Y3Ba2Ag4 [C2/m] / ML-r²SCAN / density 5.89 g/cm³
ScGaS3O9 [P-1], at 300 K / ML-r²SCAN / median lifetime (heat carriers) 4.5 ps
Ca(100)/YFeO3(001) junction / ML-r2SCAN+rVV10 / shortest distance across 2.22 Å
CuU3O10 [P4/mmm] / ML-r²SCAN / ionic permittivity 11.8
Sc2VGaS [P4/mmm] / ML-r²SCAN / rms Fermi velocity 2.79 ×10⁵ m/s
IrSi3As3 [P2_1], absolute temperature 300 K / ML-r²SCAN / lattice thermal conductivity in 100 nm grains 7.7 W/(m K)
HfTiNP [P-3m1] / ML-r²SCAN / formation energy with spin-orbit coupling -1.60 eV/atom
Rb2SrSnRuF14 [R-3m] / ML-r²SCAN / lead of parallel spins over the best other order 0 meV per magnetic atom
TiRh2Zn4 [Cmmm] / ML-r²SCAN / cohesive energy 3.49 eV/atom
Ca2Mn2V2O9 [Cm], absolute temperature 300 K / ML-r2SCAN+U / lattice thermal diffusivity 0.89 mm²/s
La3MnGe2 [Pnma] / ML-r²SCAN / cohesive energy 4.51 eV/atom
TmP3H15C12O9 [P213] / ML-r2SCAN+rVV10 shifted to the HSE06 gap (remark: 4f levels left out) / estimated onset above band gap 0.023 eV
P63mc Ru7B3(0001) on Pm-3m LiTl(111) / ML-r2SCAN+rVV10 / contact potential 1.37 eV
Ge3HoAu2 [P-3m1] / ML-r²SCAN / hydrostatic bulk modulus 93 GPa
K2Ir2S5 [Pbcn] / ML-r2SCAN+rVV10 / volume 21.8 Å³/atom
LaAlB3Sb3O15 [Pnnm] / ML-r²SCAN / total infrared intensity 19970 km/mol
Ni2V2O7 [C2/c], neutral Ni vacancy, Ni-rich / ML-r²SCAN / change of net moment 1.09 μB
NaSrLaS3 [Pnma] / ML-r2SCAN shifted to the HSE06 gap / onset of direct absorption at 10 per μm 3.85 eV
SrCa2B4Rh2F24 [P2_1] / ML-r2SCAN shifted to the HSE06 gap / estimated onset above band gap 0.072 eV
Al2WMn3 [C2/m] / ML-r²SCAN / largest spin moment within a sphere 2.96 μB
Ru2HfSi [Fm-3m], (111) surface / ML-r²SCAN / estimated gap at face 0.00 eV
Sn2SrPt9 [R-3m] / ML-r²SCAN / cohesive energy with spin-orbit coupling 4.95 eV/atom
amorphous Ta64Ti25Bi7W4 oxide / ML-r2SCAN+rVV10 (remark: a learned potential made the glass) / mean bond length 1.974 Å
Cu4CdZnGe2O8 [P3] / ML-HSE / estimated least direct gap 1.58 eV